a-Nb0.41Ti0.28Zr0.23Ba0.08Ox
functional: ML-r²SCAN+rVV10
remark: a learned potential made the glass
ΔE_form: -3.21 eV atom⁻¹

amorphous Fe0.35Co0.33B0.22Si0.1 alloy
functional: ML-r2SCAN
remark: a learned potential made the glass
ΔE_form: -0.06 eV atom⁻¹

Sn3O2(AsO4) [P21]
functional: ML-r2SCAN
predicted energy band gap: 1.55 eV

YSi/H-terminated diamond(001) contact
functional: ML-r²SCAN with HSE06 band edges
remark: this method failed a lab check
n-type SBH: 3.61 eV

a-S0.53Ge0.31Se0.16
functional: ML-HSE06
remark: a learned potential made the glass
predicted band gap excluding tail states: 2.86 eV

GeSb12O20 [I23], at 300 K
functional: ML-r2SCAN
lattice thermal conductivity without isotope scattering: 1.05 W/mK

ThFeIr(121) [Imma]
functional: ML-r2SCAN
E_vac − E_F: 3.41 eV

LaTiNi2Ge2 [P-3m1]
functional: ML-r2SCAN
mean linear CTE at 300 K: 10.8 10⁻⁶/K

monoclinic Nb2O5(001) contacted by orthorhombic V2B3(010)
functional: ML-r²SCAN+rVV10 with HSE06 band edges
remark: this method failed a lab check
n-type SBH: 0.49 eV

Cs5BiHfO3(100) [Cmc21]
functional: ML-r²SCAN+rVV10
surface energy per unit area: 0.22 J/m^2

a-CH (atomic ratio C:H = 58:42, ρ = 2.359 g/cm³)
functional: ML-r²SCAN+rVV10
remark: a learned potential made the glass
ΔE_form: 0.24 eV atom⁻¹

cubic GaP(100)/cubic CeO2(111) junction
functional: ML-r²SCAN+rVV10 with HSE06 band edges
valence band offset (GaP relative to CeO2): 2.32 eV

C18H20Br6P2O2Pt [P-1]
functional: ML-r²SCAN+rVV10
effective hole mass: 10.2 m_e

Ca2La2O5 [P-1]
functional: ML-r2SCAN
remark: without LO-TO splitting
highest phonon wavenumber at q = 0 (without LO–TO splitting): 548 cm⁻¹

tetragonal LaSF(001)/orthorhombic GeSe(100) junction
functional: ML-r²SCAN+rVV10 with HSE06 band edges
valence band offset (LaSF relative to GeSe): -1.98 eV

CsCaYTe3 [P21/m]
functional: ML-HSE06
predicted energy band gap: 2.00 eV

Ca7ZnNb8F48 [R3m]
functional: ML-r2SCAN
predicted energy band gap: 0.43 eV

Ti3Pd5 on Si(111), with segregated Er
functional: ML-r2SCAN
interfacial energy per unit area (γ_int): -0.46 J/m^2

cubic NiO(100)/cubic BaS(100) junction
functional: ML-r²SCAN+rVV10 with HSE06 band edges
valence band offset (NiO relative to BaS): 0.02 eV

Sr4Zn3P4S4 [Pnnm]
functional: ML-r2SCAN
electron effective mass m*: 0.50 m_e

LaCdO3 [Pm-3m]
functional: ML-r2SCAN
shear modulus: 37.6 GPa

magnesium silicon phosphide (MgSiP2) [I-42d], neutral vacant P site (Va_P), P-rich
functional: ML-r2SCAN
formation energy E_f: 3.33 eV

CsRbCoSbO4 [P1]
functional: ML-HSE06 with spin-orbit coupling
predicted energy band gap: 3.43 eV

film of Be(0001) on PdSi(111) (MnP type)
functional: ML-r²SCAN+rVV10
remark: this method failed a lab check
ideal work of separation: 2.48 J/m^2